Machine-learning estimates, not calculations

alpha-quartz SiO2 (P3221), Ca on Si's site next to Nb on Si's site
functional: ML-estimated HSE06 hybrid DFT
E_bind (energy released on pairing) for Fermi level at the conduction band minimum: -1.09 eV

diamond cubic silicon (Fd-3m), (N_i + Na_i) complex
functional: ML-estimated HSE06 hybrid DFT
E_bind (energy released on pairing) for (N_i–Na_i)^{+1} formed from N_i^{0} + Na_i^{+1}: 0.6 eV

β-Ga2O3 (C2/m), Sc on Ga's site next to a vacancy of Ga
functional: ML-predicted HSE06 hybrid DFT
E_bind (energy released on pairing) for (Sc_Ga–V_Ga)^{0} formed from Sc_Ga^{0} + V_Ga^{0}: 0 eV

ordered Hf0.5Zr0.5O2 (Pc), (Ag_Hf + Ge_Hf) complex, ordered mixed crystal
functional: ML-predicted HSE06 hybrid DFT
E_bind (energy released on pairing) for Fermi level at the conduction band minimum: -0.44 eV

α-aluminum oxide, (Ag_Al + N_O) complex
functional: surrogate HSE06 hybrid DFT
E_bind (energy released on pairing) for (Ag_Al–N_O)^{-2} formed from Ag_Al^{-2} + N_O^{0}: 0.35 eV

monoclinic HfO2 (P21/c), Ti on Hf's site next to interstitial Fe
functional: surrogate HSE06 hybrid DFT
E_bind (energy released on pairing) for neutral defects: 0.66 eV

4H-silicon carbide, (Al_Si + Al_Si) complex
functional: surrogate HSE06 hybrid DFT
E_bind (energy released on pairing) for Fermi level at the valence band maximum: 0.23 eV

2H-MoS2 (P63/mmc), Cl on S's site next to Ni on Mo's site
functional: surrogate HSE06 hybrid DFT
E_bind (energy released on pairing) for (Cl_S–Ni_Mo)^{-2} formed from Cl_S^{0} + Ni_Mo^{-2}: 1.31 eV

MgO (Fm-3m), Ca on Mg's site next to Na on Mg's site
functional: ML-predicted HSE06 hybrid DFT
E_bind (energy released on pairing) for (Ca_Mg–Na_Mg)^{0} formed from Ca_Mg^{0} + Na_Mg^{0}: 0.24 eV

alpha-germanium, (C_Ge + Mn_i) complex
functional: surrogate HSE06 hybrid DFT
E_bind (energy released on pairing) for Fermi level at the conduction band minimum: 0.36 eV

alpha-gallium(III) nitride, (Te_N + Co_i) complex
functional: ML-estimated HSE06 hybrid DFT
E_bind (energy released on pairing) for (Te_N–Co_i)^{0} formed from Te_N^{+1} + Co_i^{+1} + 2 e⁻: -0.24 eV

zircon (ZrSiO4), (Sn_Si + C_i) complex
functional: ML-HSE06 hybrid DFT
E_bind (energy released on pairing) for Fermi level in the middle of the gap: 0.45 eV

m-zirconium dioxide, (Fe_Zr + Sc_Zr) complex
functional: estimated HSE06 hybrid DFT
E_bind (energy released on pairing) for Fermi level in the middle of the gap: -0.15 eV

wurtzite AlN (P63mc), Ag on Al's site next to Nb on Al's site
functional: estimated HSE06 hybrid DFT
E_bind (energy released on pairing) for (Ag_Al–Nb_Al)^{-1} formed from Ag_Al^{-2} + Nb_Al^{+1}: 1.33 eV

zinc-blende SiGe (F-43m), Br on Si's site next to Pt on Si's site, an ordered alloy
functional: ML-estimated HSE06 hybrid DFT
E_bind (energy released on pairing) for neutral defects: 0.84 eV

zinc-blende GaAs (F-43m), Ni on Ga's site next to interstitial Li
functional: surrogate HSE06 hybrid DFT
E_bind (energy released on pairing) for (Ni_Ga–Li_i)^{0} formed from Ni_Ga^{-1} + Li_i^{+1}: 0.38 eV

2H-tungsten diselenide (P63/mmc), (Zr_W + Na_i) complex
functional: ML-HSE06 hybrid DFT
E_bind (energy released on pairing) for (Zr_W–Na_i)^{0} formed from Zr_W^{-1} + Na_i^{+1}: 0.48 eV

zinc-blende GaP (F-43m), F on P's site next to Y on Ga's site
functional: surrogate HSE06 hybrid DFT
E_bind (energy released on pairing) for (F_P–Y_Ga)^{+1} formed from F_P^{+1} + Y_Ga^{0}: 1.04 eV

zinc blende cadmium telluride, (C_Cd + Ni_Cd) complex
functional: estimated HSE06 hybrid DFT
E_bind (energy released on pairing) for Fermi level at the conduction band minimum: 0.17 eV

zinc blende aluminum arsenide, (Al_As + Fe_Al) complex
functional: estimated HSE06 hybrid DFT
E_bind (energy released on pairing) for (Al_As–Fe_Al)^{0} formed from Al_As^{0} + Fe_Al^{0}: 1.08 eV

wurtzite ZnO (P63mc), Al on Zn's site next to S on O's site
functional: estimated HSE06 hybrid DFT
E_bind (energy released on pairing) for (Al_Zn–S_O)^{+1} formed from Al_Zn^{+1} + S_O^{0}: -0.33 eV